Predictions of a model fitted to DFT for materials that may not exist (not first-principles results)

ML-r2SCAN+rVV10 predicts that phosphorus-oxygen glass (93 at.% P and 7 at.% O, mass density 2.639 g cm⁻³) (remark: a learned potential made the glass) has a formation energy relative to the pure elements of 0.06 eV per atom.

ML-r2SCAN+rVV10 predicts that Zn30.2W7.8Ge2.9O59.2 glass (remark: a learned potential made the glass) has a formation energy relative to the pure elements of -1.80 eV per atom.

ML-r2SCAN+rVV10 predicts that amorphous Si44N35H21 at 2.172 g/cm³ (remark: a learned potential made the glass) has a formation energy relative to the pure elements of -0.57 eV per atom.

ML-r2SCAN+rVV10 predicts that SiC0.444N0.407 glass (mass density 2.801 g cm⁻³) (remark: a learned potential made the glass) has a formation energy relative to the pure elements of -0.23 eV per atom.

ML-r2SCAN+rVV10 gives amorphous Al57Si27Hf16 oxynitride with 50% N (remark: a learned potential made the glass) a formation energy relative to the pure elements of -2.23 eV per atom.

ML-r2SCAN gives amorphous Fe53Co28B19 (remark: a learned potential made the glass) a formation energy relative to the pure elements of 0.02 eV per atom.

ML-r2SCAN+rVV10 predicts that Hf18.9Ta9.1Lu4.6O67.4 glass (remark: a learned potential made the glass) has a formation energy relative to the pure elements of -3.55 eV per atom.

ML-r2SCAN gives amorphous Ni79Co13Pt8 (remark: a learned potential made the glass) a formation energy relative to the pure elements of 0.09 eV per atom.

ML-r2SCAN+rVV10 gives amorphous Ti25P62Se13 (remark: a learned potential made the glass) a formation energy relative to the pure elements of -0.56 eV per atom.

ML-r2SCAN+rVV10 gives amorphous Hf89W11 oxide (remark: a learned potential made the glass) a formation energy relative to the pure elements of -3.50 eV per atom.

ML-r2SCAN+rVV10 predicts that La23.9Sr13.8Zr4.2O58.1 glass (remark: a learned potential made the glass) has a formation energy relative to the pure elements of -3.47 eV per atom.

ML-r2SCAN+rVV10 predicts that Al19Ti17.5O63.5 glass (remark: a learned potential made the glass) has a formation energy relative to the pure elements of -3.26 eV per atom.

ML-r2SCAN+rVV10 predicts that Zn22.4Si18.4O59.2 glass (remark: a learned potential made the glass) has a formation energy relative to the pure elements of -2.34 eV per atom.

ML-r2SCAN+rVV10 gives B26.6Si13.7O44.8N14.9 glass (remark: a learned potential made the glass) a formation energy relative to the pure elements of -2.19 eV per atom.

ML-r2SCAN+rVV10 predicts that amorphous Hf76Y16Mg8 oxide (remark: a learned potential made the glass) has a formation energy relative to the pure elements of -3.72 eV per atom.

ML-r2SCAN+rVV10 gives SiC1.135N0.568 glass (mass density 2.903 g cm⁻³) (remark: a learned potential made the glass) a formation energy relative to the pure elements of -0.09 eV per atom.

ML-r2SCAN predicts that non-crystalline iron-niobium-phosphorus (62 at.% Fe, 18 at.% Nb and 20 at.% P) (remark: a learned potential made the glass) has a formation energy relative to the pure elements of -0.18 eV per atom.

ML-r2SCAN+rVV10 predicts that Hf23.1Y6.5Si4.8O65.6 glass (remark: a learned potential made the glass) has a formation energy relative to the pure elements of -3.66 eV per atom.

ML-r2SCAN+rVV10 predicts that Hf21.1Si8.5Al4.4O65.9 glass (remark: a learned potential made the glass) has a formation energy relative to the pure elements of -3.45 eV per atom.

ML-r2SCAN predicts that non-crystalline iron-tantalum-gallium (55 at.% Fe, 41 at.% Ta and 4 at.% Ga) (remark: a learned potential made the glass) has a formation energy relative to the pure elements of 0.13 eV per atom.

ML-r2SCAN+rVV10 predicts that amorphous Ti66Nb14La13Al7 oxide (remark: a learned potential made the glass) has a formation energy relative to the pure elements of -3.33 eV per atom.

ML-r2SCAN+rVV10 gives Sn19.7Ge7.5Zn7.5Hf1.1O64.2 glass (remark: a learned potential made the glass) a formation energy relative to the pure elements of -1.77 eV per atom.

ML-r2SCAN+rVV10 predicts that amorphous W75Al25 oxide (remark: a learned potential made the glass) has a formation energy relative to the pure elements of -2.40 eV per atom.

ML-r2SCAN predicts that non-crystalline iron-niobium-nickel-silicon (84 at.% Fe, 5 at.% Nb, 5 at.% Ni and 6 at.% Si) (remark: a learned potential made the glass) has a formation energy relative to the pure elements of 0.07 eV per atom.